Surrogate-model predictions

Calculations on a film of Na(110) on GeO2(110) (rutile structure) with ML-r2SCAN+rVV10 (remark: this method failed a lab check: a work of adhesion's change between two substrates) yield a work of separation of 1.5 J/m².
With ML-r2SCAN+rVV10, we obtain for YH2(111)/CuSe2(101) a work of separation of 2.4 J/m².
Calculations on Pm-3m ScAl3(110) on Pm-3m BaSnO3(110) with ML-r2SCAN+rVV10 (remark: this method failed a lab check: work of separation) yield a work of separation of 2.9 J/m².
Calculations on NiAl(110)/TaS2(0001) with ML-r2SCAN+rVV10 yield a work of separation of 1.4 J/m².
With ML-r2SCAN+rVV10, we obtain for HfN(100)/ZnSb2O6(100) (remark: this method failed a lab check: work of separation) a work of separation of 3.6 J/m².
Calculations on Zr5Si3(0001)/PtIn2(111) with ML-r2SCAN+rVV10 yield a work of separation of 3.2 J/m².
With ML-r2SCAN+rVV10, we obtain for a film of CoAl(110) on ZrO2(001) (baddeleyite structure) (remark: this method failed a lab check: a work of adhesion's change between two substrates) a work of separation of 1.6 J/m².
Calculations on Cu(100)/Na(100) with ML-r2SCAN+rVV10 yield a work of separation of 1.2 J/m².
Calculations on a film of Pt(111) on BiOCl(001) (matlockite structure) with ML-r2SCAN+rVV10 (remark: this method failed a lab check: a work of adhesion's change between two substrates) yield a work of separation of 0.5 J/m².
Calculations on Nb3Si2(110)/Ag(100) with ML-r2SCAN+rVV10 yield a work of separation of 2.7 J/m².
With ML-r2SCAN+rVV10, we obtain for TmIn3(100)/MgPd(110) a work of separation of 2.1 J/m².
Calculations on Ti3InN(100)/Sr2Nb5O9(001) with ML-r2SCAN+rVV10 yield a work of separation of 3.5 J/m².